| Compound | Space group | Case | Theory | Energy to exchange two nearby atoms [eV] |
|---|---|---|---|---|
| RhGeTe | P21/c, monoclinic | rhodium–germanium anti-site defect pair, charge: 0 | ML-r²SCAN+rVV10 | 3.5 |